Surrogate-model predictions for possibly hypothetical materials (not first-principles results)

ML-r²SCAN with HSE06 band edges run on hexagonal Ba3Te2O9 [P6_3/mmc], S replacing O (S_O) (remark: further charges may be stable) finished: (+/0) charge transition level above the VBM = 1.58 eV
ML-hybrid DFT (HSE06) run on monoclinic Ag2In2Se3S [C2], Sm-for-Ag substitution (remark: further charges may be stable; 4f levels left out) finished: (+/0) charge transition level above the VBM = 1.15 eV
ML-hybrid DFT (HSE06) run on BaSb2O6 [P-31m], C on Sb's site (remark: further charges may be stable) finished: (+/0) charge transition level above the VBM = 1.36 eV
ML-hybrid DFT (HSE06) run on c-boron nitride, interstitial H atom (H_i) (remark: further charges may be stable) finished: (+/0) charge transition level above the VBM = 3.85 eV
ML-hybrid DFT (HSE06) run on ZnSb2O6 [P42/mnm], interstitial H (remark: further charges may be stable) finished: (+/0) charge transition level above the VBM = 2.76 eV
ML-hybrid DFT (HSE06) run on tetragonal CdIn2SnAs4 [I-42m], vanadium replacing In (remark: further charges may be stable) finished: (+/0) charge transition level above the VBM = 0.01 eV
ML-r²SCAN with HSE06 band edges run on tetragonal AgCd2AlSe4 [I-42m], vacant Al site (Va_Al) (remark: further charges may be stable) finished: (+/0) charge transition level above the VBM = 0.69 eV
ML-hybrid DFT (HSE06) run on trigonal potassium germanium fluoride, Te replacing F (Te_F) (remark: further charges may be stable) finished: (+/0) charge transition level above the VBM = 4.03 eV
ML-hybrid DFT (HSE06) run on monoclinic Ca2As2S6 [P2_1/c], vacant S site (Va_S) (remark: further charges may be stable) finished: (+/0) charge transition level above the VBM = 0.54 eV
ML-hybrid DFT (HSE06) run on triclinic Li4WO5 [P-1], Al replacing Li (Al_Li) (remark: further charges may be stable) finished: (+/0) charge transition level above the VBM = 4.27 eV
ML-hybrid DFT (HSE06) run on orthorhombic Cd2ZnTe2Se [Cmc2_1], Al replacing Zn (Al_Zn) (remark: further charges may be stable) finished: (+/0) charge transition level above the VBM = 1.77 eV
ML-r²SCAN with HSE06 band edges run on cubic gallium monophosphide [F-43m], C replacing P (C_P) (remark: further charges may be stable) finished: (+/0) charge transition level above the VBM = 0.01 eV
ML-hybrid DFT (HSE06) run on tetragonal CuMg2InS4 [I-42m], Br replacing S (Br_S) (remark: further charges may be stable) finished: (+/0) charge transition level above the VBM = 2.12 eV
ML-hybrid DFT (HSE06) run on monoclinic SnSb2O7 [P2_1/c], interstitial H atom (H_i) (remark: further charges may be stable) finished: (+/0) charge transition level above the VBM = 2.77 eV
ML-r²SCAN with HSE06 band edges run on orthorhombic lithium orthothioborate [Pnma], Si replacing B (Si_B) (remark: further charges may be stable) finished: (+/0) charge transition level above the VBM = 1.99 eV
ML-DD-RSH-CAM run on corundum-type Mg4Nb2O9, Li replacing Mg (Li_Mg) (remark: further charges may be stable) finished: (+/0) charge transition level above the VBM = 1.26 eV
ML-hybrid DFT (HSE06) run on monoclinic BaSi7N10 [Pc], S replacing N (S_N) (remark: further charges may be stable) finished: (+/0) charge transition level above the VBM = 4.17 eV
ML-r²SCAN with HSE06 band edges run on GdNb12CoBi4O40 [P-1], interstitial O (remark: further charges may be stable) finished: (+/0) charge transition level above the VBM = 1.06 eV
ML-r²SCAN+rVV10 with HSE06 band edges run on tetragonal AgCuInGaTe4 [I-4], Si replacing Ga (Si_Ga) (remark: further charges may be stable) finished: (+/0) charge transition level above the VBM = 1.06 eV
ML-hybrid DFT (HSE06) run on PdO2 [P63mc], O vacancy (remark: further charges may be stable) finished: (+/0) charge transition level above the VBM = 0.88 eV
ML-hybrid DFT (HSE06) run on Ca8Sn3GeSe16 [P-1], Se vacancy (remark: further charges may be stable) finished: (+/0) charge transition level above the VBM = 0.73 eV
ML-hybrid DFT (HSE06) run on Hg2GeO4 [Fddd], Ga on Hg's site (remark: further charges may be stable) finished: (+/0) charge transition level above the VBM = 2.33 eV
ML-r²SCAN with HSE06 band edges run on Mg2HgS3 [Fdd2], Al on Mg's site (remark: further charges may be stable) finished: (+/0) charge transition level above the VBM = 2.71 eV
ML-r²SCAN with HSE06 band edges run on SrSi6As2O16 [Cm], Si vacancy (remark: further charges may be stable) finished: (+/0) charge transition level above the VBM = 1.34 eV
ML-hybrid DFT (HSE06) run on La3ScO6 [Cmc21], interstitial O (remark: further charges may be stable) finished: (+/0) charge transition level above the VBM = 0.75 eV
ML-hybrid DFT (HSE06) run on LiGaSe2 [Pna21], Ga on Li's site (remark: further charges may be stable) finished: (+/0) charge transition level above the VBM = 1.98 eV
ML-hybrid DFT (HSE06) run on triclinic ordered AgCd0.5Zn1.5GaS4 [P1], Si replacing Ga (Si_Ga) (remark: further charges may be stable) finished: (+/0) charge transition level above the VBM = 2.66 eV
ML-DD-RSH-CAM run on rhombohedral KInO2 [R-3m], K-on-In antisite (K_In) (remark: further charges may be stable) finished: (+/0) charge transition level above the VBM = 1.28 eV
ML-hybrid DFT (HSE06) run on trigonal ordered ZnTe0.5Se0.5 [P3m1], Ni replacing Zn (Ni_Zn) (remark: further charges may be stable) finished: (+/0) charge transition level above the VBM = 0.01 eV
ML-r²SCAN+rVV10 with HSE06 band edges run on monoclinic K3Al2As3 [P2_1/m], interstitial Al (Al_i) (remark: further charges may be stable) finished: (+/0) charge transition level above the VBM = 1.30 eV
ML-r²SCAN with HSE06 band edges run on rhombohedral Cs3SbF6 [R3], interstitial F (F_i) (remark: further charges may be stable) finished: (+/0) charge transition level above the VBM = 1.16 eV
ML-r²SCAN with HSE06 band edges run on orthorhombic BaMgSi [Pnma], Ni replacing Si (Ni_Si) (remark: further charges may be stable) finished: (+/0) charge transition level above the VBM = 0.14 eV